Rough figures, taken from calculations and perturbed at random.

Approximate HSE06 puts the barrier to migration in the [0 1 0] direction for Br hopping between interstitial positions in θ-aluminium oxide (singly negative) (remark: In r2SCAN a form with the displaced host atom further from the guest, or the host further rearranged, lies up to 0.5 eV below the lowest compact form) at 1.39 eV.
Estimated barrier to migration in the [0 1 0] direction for Zr-vacancy-assisted migration of Zr-site Ga in monoclinic zirconium oxide (net charge -5) (remark: The guest and the vacancy have formal charges of one sign, so they may repel, and be kept together only by the definition) (approximate r2SCAN): 2.23 eV.
The 3D migration barrier for C-vacancy-assisted migration of C-site N in rocksalt tantalum monocarbide, according to approximate r2SCAN, is about 3.47 eV.
The value we adopt for the approximate r2SCAN 3D migration barrier of C hopping between interstitial positions in zincblende cadmium(II) telluride (net charge 0, unpaired electrons: 2) (remark: If the spin changes on the way, to 0 unpaired electrons, the barrier in r2SCAN could be as low as 0.78 eV; If the spin changes on the way, to 0 unpaired electrons, the barrier in HSE06 could be as low as 0.80 eV) is about 1.17 eV.
When Pd migration by the interstitial mechanism in Al2O3 (C2/m, θ-phase, charge 0) is treated with approximate HSE06, the barrier to migration in the [0 1 0] direction is 0.5 eV.
